Output of a DFT surrogate for possibly hypothetical materials (not calculations).

Calculations on LuP3O9 (Cc) with ML-r2SCAN yield a largest thickness-shear coupling k² of 1.7 %.